Compound	Functional	Unrelaxed work of separation W$_{sep}$ [J/m2]
monolayer SnS on Ca2N	ML-r2SCAN+rVV10	2.3
Pd(111)/MoTe$_2$ monolayer contact	ML-r2SCAN+rVV10	1.6
monolayer InSe on HfTe2	ML-r2SCAN+rVV10	0.3
PtTe$_2$/Bi$_2$Te$_3$ monolayer contact	ML-r2SCAN+rVV10	0.3
Td-WTe$_2$/MoSe$_2$ monolayer contact	ML-r2SCAN+rVV10	0.3
TiC(100)/MoSi$_2$N$_4$ monolayer contact	ML-r2SCAN+rVV10	0.4
Ti$_2$CCl$_2$/GeS monolayer contact	ML-r2SCAN+rVV10	0.2
Bi(01$\bar{1}$2)/phosphorene monolayer contact	ML-r2SCAN+rVV10	0.4
MoSi$_2$(110)/ZrS$_3$ monolayer contact	ML-r2SCAN+rVV10	1.5
Re(10$\bar{1}$0)/GaTe monolayer contact	ML-r2SCAN+rVV10	2.0
monolayer MoSSe (Se side down) on TiN(100)	ML-r2SCAN+rVV10	0.6
NiSi$_2$(110)/GeS monolayer contact	ML-r2SCAN+rVV10	0.6
As(0001)/α-In$_2$Se$_3$ monolayer (tetrahedral In down) contact	ML-r2SCAN+rVV10	0.2
monolayer InSe on HfN(100)	ML-r2SCAN+rVV10	2.2
Sn(100)/Bi$_2$Te$_3$ monolayer contact	ML-r2SCAN+rVV10	0.4
Td-WTe$_2$/Sb$_2$Te$_3$ monolayer contact	ML-r2SCAN+rVV10	0.3
TiTe$_2$/SnO monolayer contact	ML-r2SCAN+rVV10	0.2
monolayer phosphorene on Mo(110)	ML-r2SCAN+rVV10	4.8
monolayer ZrSe2 on Co(0001)	ML-r2SCAN+rVV10	1.2
Ti$_2$CCl$_2$/GeSe monolayer contact	ML-r2SCAN+rVV10	0.3
HfN(100)/arsenene monolayer contact	ML-r2SCAN+rVV10	1.7
1T-TaSe$_2$/SnSe$_2$ monolayer contact	ML-r2SCAN+rVV10	0.3
TiC(100)/ZrSe$_2$ monolayer contact	ML-r2SCAN+rVV10	0.5
Bi(01$\bar{1}$2)/ZrSe$_2$ monolayer contact	ML-r2SCAN+rVV10	0.4
TaC(100)/MoTe$_2$ monolayer contact	ML-r2SCAN+rVV10	0.8
Tl(0001)/ZrSe$_2$ monolayer contact	ML-r2SCAN+rVV10	0.6
Pb(100)/Bi$_2$Se$_3$ monolayer contact	ML-r2SCAN+rVV10	0.4
Pb(111)/GaTe monolayer contact	ML-r2SCAN+rVV10	0.3
Rh(111)/α-In$_2$Se$_3$ monolayer (tetrahedral In down) contact	ML-r2SCAN+rVV10	1.2
Td-MoTe$_2$/Bi$_2$Te$_3$ monolayer contact	ML-r2SCAN+rVV10	0.3
monolayer phosphorene on Pt(111)	ML-r2SCAN+rVV10	3.0
As(01$\bar{1}$2)/MoSi$_2$N$_4$ monolayer contact	ML-r2SCAN+rVV10	0.3